Machine-learning estimates, not calculations

α-Al2O3, F on O's site next to interstitial N
functional: estimated HSE06
charge-conserving binding energy for F_O(+1) + N_i(+2) → F_O–N_i(+3): -0.57 eV

4H-SiC (space group P63mc), B on C's site next to interstitial N
functional: ML-estimated HSE06
remark: shallow levels aren't counted
E_C − ε(+2/+1): 2.15 eV

monoclinic HfO2, C_Hf-H_i complex
functional: ML-estimated HSE06
binding energy for all-neutral constituents: 2.84 eV

Hf0.5Zr0.5O2 in hafnia's polar orthorhombic form, with Hf and Zr in alternate (001) planes, Ti at a site normally held by Zr with Sr occupying one Hf site as its nearest neighbour
functional: ML-predicted HSE06
E_B (neutral): 0.61 eV

zinc-blende ZnS (space group F-43m), Na_i interstitial beside carbon at a sulfur site
functional: ML-predicted HSE06
pair binding energy (C_S(-2) + Na_i(+1) → C_S–Na_i(-1)): 1.31 eV

Si2N2O (space group Cmc21), nearest-neighbour pair of Sc on the Si sublattice and Si occupying one N site
functional: ML-estimated HSE06
binding energy (attraction positive) for Sc_Si(+1) + Si_N(+2) → Sc_Si–Si_N(+3): 4.71 eV

HfSiO4 (space group I41/amd), complex of an Ag_Hf substitution and Be on the Hf site
functional: estimated HSE06
remark: shallow levels aren't counted
-1/-2 charge-state transition energy above the VBM: 1.53 eV

C (space group Fd-3m), K_i-Li_i pair
functional: surrogate HSE06
binding energy (positive if they attract) (K_i(+1) + Li_i(+1) → K_i–Li_i(+2)): -0.53 eV

β-Si3N4, complex of gallium at a silicon site and yttrium in place of one silicon atom
functional: estimated HSE06
remark: shallow levels aren't counted
transition level above valence band (+1/0): 0.15 eV

α-quartz SiO2, complex of germanium at a silicon site and yttrium replacing a silicon atom
functional: estimated HSE06
binding energy for E_F pinned at the valence band's top: 0.28 eV

silicon (Si), vanadium interstitial adjacent to substitutional sulfur
functional: surrogate HSE06
binding energy (Fermi energy at mid-gap, positive if bound): 1.26 eV

CuAu-I ordered InGaAs2 (space group P-4m2), Sn on In's site next to interstitial Fe, an ordered alloy
functional: ML-predicted HSE06
binding energy of the complex formed via Sn_In(+1) + Fe_i(0) → Sn_In–Fe_i(+1): 0.01 eV

zinc-blende GaAs, Fe_Ga substitutional defect immediately neighbouring substitutional N on the As site
functional: estimated HSE06
binding energy at E_F = the conduction band's bottom: 0.36 eV

β-Ga2O3, Al on Ga's site next to interstitial Ni
functional: ML-predicted HSE06
binding energy of the complex formed via Al_Ga(0) + Ni_i(0) → Al_Ga–Ni_i(0): 0.05 eV

crystalline InGaZnO4, with Ga and Zn ordered in rows, first-neighbour pair formed by the Y_Zn substitutional defect and As at a site normally held by In
functional: ML-estimated HSE06
equilibrium binding energy at the valence band's top: -0.34 eV

ZrO2, Sn_i, q = 0, tetragonal
functional: estimated r2SCAN
kinetic barrier to long-range diffusion: 1.14 eV

zinc-blende ZnTe, As_i, q = 0
functional: estimated r2SCAN
migration energy: 0.41 eV

hexagonal La2O3 (space group P-3m1), Cr interstitial beside a missing O atom
functional: ML-HSE06
remark: shallow levels aren't counted
+6/+5 charge-state transition energy above the VBM: 1.08 eV

2H-MoS2 (space group P63/mmc), I on S's site next to Re on Mo's site
functional: surrogate HSE06
binding energy (positive if they attract) (Fermi level at the conduction band's bottom): 0.1 eV

fluorite CeO2, B replacing a Ce atom next to substitutional Si on the Ce sublattice
functional: ML-estimated HSE06
remark: shallow levels aren't counted
-1/-2 thermodynamic level (from VBM): 3.4 eV

GaP (space group F-43m), interstitial Si diffusion, zinc-blende, charge 0
functional: ML-HSE06
migration enthalpy: 0.79 eV

litharge-type SnO, nearest-neighbor pair of a Mn_i interstitial and a Be_i interstitial
functional: ML-predicted HSE06
binding energy associated with Be_i(+2) + Mn_i(+1) + 2 e⁻ → Be_i–Mn_i(+1): 0.17 eV

Sc2O3, Cl substituting O and migrating via a O vacancy [+1], bixbyite
functional: estimated HSE06
migration energy: 3.04 eV

Ag (space group Fm-3m), Zn migration by the vacancy mechanism, fcc, on Ag's site, paired with a vacancy of Ag
functional: ML-predicted r2SCAN
migration energy: 0.58 eV